Rough figures, taken from calculations and perturbed at random.

The solute-vacancy binding energy (positive if they attract) that approximate r2SCAN assigns to Si migration by the vacancy mechanism in Ta (Im-3m, bcc, on Ta's site, paired with a vacancy of Ta) is about 0.5 eV.
We consider the complex formed by a S substitutional on P and a N substitutional on P in cubic indium phosphide (No. 216), for which the approximate r2SCAN binding energy (positive if they attract) (N_P(0) + S_P(+1) → N_P–S_P(+1)) is about -0.07 eV.
The segregation energy per defect that approximate r2SCAN assigns to a Σ = 3 (111) boundary in molybdenum with one N_Mo per 2× cell at the site of large free volume is -1.21 eV.
System: the B-for-Ga or B-for-In substitution at the heterointerface of In₀.₅Ga₀.₅As on (001)-oriented InP (1.43 × 10¹⁴ atoms per square centimeter); functional: approximate r2SCAN; segregation energy (from the interior of In0.5Ga0.5As): about -0.08 eV.
As for Zn in place of Ge or Si at the interface of Si0.75Ge0.25 on Si(001) (1.69×10¹⁴ per cm²) (remark: the alloy is an ordered stand-in), the segregation energy (from the interior of Si0.75Ge0.25) with approximate HSE06 comes out at about 0.0 eV.
The electron barrier from the first layer into the second obtained with approximate HSE06 with spin–orbit coupling for the interface of In₀.₆₂₅Al₀.₀₆₂₅Ga₀.₃₁₂₅As₀.₈₁₂₅Sb₀.₁₈₇₅ with In₀.₃₁₂₅Al₀.₆₈₇₅As₀.₈₁₂₅Sb₀.₁₈₇₅, pseudomorphic on InP(001) is about 0.93 eV.
For the migration barrier (in all three dimensions) for Sn diffusing interstitially in rhombohedral lanthanum aluminate (No. 167, 4+ charge state) (remark: In r2SCAN a form with the displaced host atom further from the guest, or the host further rearranged, lies up to 0.5 eV below the lowest compact form), the approximate HSE06 value is 3.0 eV.
The energy relative to the main interface site (in place of Ge, in the interior of Ge) for substitutional As on Ge or Si sites at the Ge/Si₀.₂₅Ge₀.₇₅(001) interface (1.59 × 10¹⁴ atoms per square centimeter) (remark: the alloy is an ordered stand-in), according to approximate r2SCAN, is about 0.1 eV.
Going by approximate r2SCAN (VASP, relaxed), the shift of the electron barrier for the phosphorus interstitial at site 2 (2 Ti, 3 Ge and 1 Si neighbours) in an amorphous Ti₀.₅₀(Si,Ge)0.50 contact layer on Si₀.₅Ge₀.₅ (sample 17) should be -0.03 eV.
